- CsYS$_{2}$ (cesium yttrium sulfide) (R-3m), Cr substituting for Y: ML-HSE (remark: further charges may be stable) transition level above valence band (0/-1) 2.29 eV
- Ba$_{2}$GeAs$_{2}$ (P2$_{1}$/c), H in an interstitial position: ML-DD-RSH-CAM (remark: further charges may be stable) transition level above valence band (0/-1) 0.55 eV
- lithium scandate (I-42d), Sc self-interstitial: ML-HSE (remark: further charges may be stable) transition level above valence band (0/-1) 5.86 eV
- lithium metagermanate (Cmc2$_{1}$), N substituting for O: ML-HSE (remark: further charges may be stable) transition level above valence band (0/-1) 2.33 eV